Estimates from a network trained on simulations for possibly hypothetical materials

Within ML-r2SCAN, amorphous SiO2/HfO2 with an oxide layer of 75% Tb and 25% Zr (remark: a learned potential made the glass; this method failed a lab check; the HfO2 is largely crystalline) is found to have a threshold voltage shift ΔVth of -0.332 V.

amorphous SiO2/HfO2 with an oxide layer of 75% Ge and 25% Ca was studied in ML-r2SCAN (remark: a learned potential made the glass; this method failed a lab check; the HfO2 is largely crystalline), where its threshold voltage shift ΔVth equals -0.295 V.

Within ML-r2SCAN, the amorphous SiO2/HfO2 interface modified by an oxide layer of 50 at.% La and 50 at.% Ca on a cation basis (remark: a learned potential made the glass; this method failed a lab check; the HfO2 is largely crystalline) is found to have a threshold voltage shift ΔVth of -0.800 V.

Within ML-r2SCAN, the amorphous SiO2/HfO2 interface modified by an oxide layer of 75 at.% Ga and 25 at.% Tc on a cation basis (remark: a learned potential made the glass; this method failed a lab check; the HfO2 is largely crystalline) is found to have a threshold voltage shift ΔVth of 0.019 V.

Within ML-r2SCAN, amorphous SiO2/HfO2 with an oxide layer of 75% La and 25% Eu (remark: a learned potential made the glass; this method failed a lab check; the HfO2 is largely crystalline) is found to have a threshold voltage shift ΔVth of -0.597 V.

Within ML-r2SCAN, the amorphous SiO2/HfO2 interface modified by an oxide layer of 75 at.% Ce and 25 at.% Bi on a cation basis (remark: a learned potential made the glass; this method failed a lab check; the HfO2 is largely crystalline) is found to have a threshold voltage shift ΔVth of -0.555 V.

the a-SiO2/a-HfO2 interface with NbO_x interlayer was studied in ML-r2SCAN (remark: a learned potential made the glass; this method failed a lab check; the HfO2 is largely crystalline), where its threshold voltage shift ΔVth equals -0.238 V.

Within ML-r2SCAN, the amorphous SiO2/HfO2 interface modified by an oxide layer of 75 at.% Ac and 25 at.% Ca on a cation basis (remark: a learned potential made the glass; this method failed a lab check; the HfO2 is largely crystalline) is found to have a threshold voltage shift ΔVth of -0.688 V.

amorphous SiO2/HfO2 with an oxide layer of 75% Ti and 25% Dy was studied in ML-r2SCAN (remark: a learned potential made the glass; this method failed a lab check; the HfO2 is largely crystalline), where its threshold voltage shift ΔVth equals -0.125 V.

the amorphous SiO2/HfO2 interface modified by an oxide layer of 50 at.% V and 50 at.% W on a cation basis was studied in ML-r2SCAN (remark: a learned potential made the glass; this method failed a lab check; the HfO2 is largely crystalline), where its threshold voltage shift ΔVth equals -0.216 V.

the amorphous SiO2/HfO2 interface modified by an oxide layer of 75 at.% Po and 25 at.% In on a cation basis was studied in ML-r2SCAN (remark: a learned potential made the glass; this method failed a lab check; the HfO2 is largely crystalline), where its threshold voltage shift ΔVth equals -0.718 V.

the amorphous SiO2/HfO2 interface modified by an oxide layer of 75 at.% Sc and 25 at.% Cs on a cation basis was studied in ML-r2SCAN (remark: a learned potential made the glass; this method failed a lab check; the HfO2 is largely crystalline), where its threshold voltage shift ΔVth equals -0.625 V.

Within ML-r2SCAN, amorphous SiO2/HfO2 with an oxide layer of 50% Lu and 50% Sr (remark: a learned potential made the glass; this method failed a lab check; the HfO2 is largely crystalline) is found to have a threshold voltage shift ΔVth of -0.751 V.

Within ML-r2SCAN, amorphous SiO2/HfO2 with an oxide layer of 50% Nb and 50% Zr, at 10.9×10¹⁴ cations/cm² (remark: a learned potential made the glass; this method failed a lab check; the HfO2 is largely crystalline) is found to have a threshold voltage shift ΔVth of -0.114 V.

amorphous SiO2/HfO2 with an oxide layer of 50% La and 50% Ra was studied in ML-r2SCAN (remark: a learned potential made the glass; this method failed a lab check; the HfO2 is largely crystalline), where its threshold voltage shift ΔVth equals -0.917 V.

Within ML-r2SCAN, amorphous SiO2/HfO2 with an oxide layer of 75% Y and 25% Te (remark: a learned potential made the glass; this method failed a lab check; the HfO2 is largely crystalline) is found to have a threshold voltage shift ΔVth of -0.432 V.

amorphous SiO2/HfO2 with an oxide layer of 50% Mo and 50% Sc was studied in ML-r2SCAN (remark: a learned potential made the glass; this method failed a lab check; the HfO2 is largely crystalline), where its threshold voltage shift ΔVth equals -0.162 V.

an amorphous SiO2–HfO2 dielectric stack whose Ge–V–O interlayer contains 10.9×10¹⁴ cations per square centimetre (50% Ge and 50% V) was studied in ML-r2SCAN (remark: a learned potential made the glass; this method failed a lab check; the HfO2 is largely crystalline), where its threshold voltage shift ΔVth equals -0.179 V.

Within ML-r2SCAN, the amorphous SiO2/HfO2 interface modified by an oxide layer of 75 at.% Eu and 25 at.% Sc on a cation basis (remark: a learned potential made the glass; this method failed a lab check; the HfO2 is largely crystalline) is found to have a threshold voltage shift ΔVth of -0.346 V.

the amorphous SiO2/HfO2 interface modified by an oxide layer of 75 at.% Sm and 25 at.% Ti on a cation basis was studied in ML-r2SCAN (remark: a learned potential made the glass; this method failed a lab check; the HfO2 is largely crystalline), where its threshold voltage shift ΔVth equals -0.363 V.

Within ML-r2SCAN, the amorphous SiO2/HfO2 interface modified by an oxide layer of 75 at.% Lu and 25 at.% Ta on a cation basis (remark: a learned potential made the glass; this method failed a lab check; the HfO2 is largely crystalline) is found to have a threshold voltage shift ΔVth of -0.140 V.

the amorphous SiO2/HfO2 interface modified by an oxide layer of 75 at.% Ge and 25 at.% Ga on a cation basis was studied in ML-r2SCAN (remark: a learned potential made the glass; this method failed a lab check; the HfO2 is largely crystalline), where its threshold voltage shift ΔVth equals -0.006 V.

the amorphous SiO2/HfO2 interface modified by an oxide layer of 75 at.% Sn and 25 at.% Ga on a cation basis was studied in ML-r2SCAN (remark: a learned potential made the glass; this method failed a lab check; the HfO2 is largely crystalline), where its threshold voltage shift ΔVth equals 0.019 V.

Within ML-r2SCAN, the amorphous SiO2/HfO2 interface modified by an oxide layer of 75 at.% Tb and 25 at.% Ho on a cation basis (remark: a learned potential made the glass; this method failed a lab check; the HfO2 is largely crystalline) is found to have a threshold voltage shift ΔVth of -0.396 V.

the amorphous SiO2/HfO2 interface modified by an oxide layer of 75 at.% Mo and 25 at.% Al on a cation basis was studied in ML-r2SCAN (remark: a learned potential made the glass; this method failed a lab check; the HfO2 is largely crystalline), where its threshold voltage shift ΔVth equals -0.076 V.

Within ML-r2SCAN, the amorphous SiO2/HfO2 interface modified by an oxide layer of 75 at.% Eu and 25 at.% La on a cation basis (remark: a learned potential made the glass; this method failed a lab check; the HfO2 is largely crystalline) is found to have a threshold voltage shift ΔVth of -0.465 V.

Within ML-r2SCAN, the amorphous SiO2/HfO2 interface modified by an oxide layer of 75 at.% Cs and 25 at.% Na on a cation basis (remark: a learned potential made the glass; this method failed a lab check; the HfO2 is largely crystalline) is found to have a threshold voltage shift ΔVth of -2.174 V.

the amorphous SiO2/HfO2 interface modified by an oxide layer of 75 at.% Be and 25 at.% Eu on a cation basis was studied in ML-r2SCAN (remark: a learned potential made the glass; this method failed a lab check; the HfO2 is largely crystalline), where its threshold voltage shift ΔVth equals -0.065 V.

Within ML-r2SCAN, amorphous SiO2/HfO2 with an oxide layer of 50% Ce and 50% Th (remark: a learned potential made the glass; this method failed a lab check; the HfO2 is largely crystalline) is found to have a threshold voltage shift ΔVth of -0.456 V.

Within ML-r2SCAN, the amorphous SiO2/HfO2 interface modified by an oxide layer of 50 at.% Ra and 50 at.% V on a cation basis (remark: a learned potential made the glass; this method failed a lab check; the HfO2 is largely crystalline) is found to have a threshold voltage shift ΔVth of -0.764 V.

the amorphous SiO2/HfO2 interface modified by an oxide layer of 50 at.% P and 50 at.% Ho on a cation basis was studied in ML-r2SCAN (remark: a learned potential made the glass; this method failed a lab check; the HfO2 is largely crystalline), where its threshold voltage shift ΔVth equals -0.311 V.

the amorphous SiO2/HfO2 interface modified by an oxide layer of 75 at.% Te and 25 at.% V on a cation basis was studied in ML-r2SCAN (remark: a learned potential made the glass; this method failed a lab check; the HfO2 is largely crystalline), where its threshold voltage shift ΔVth equals -0.799 V.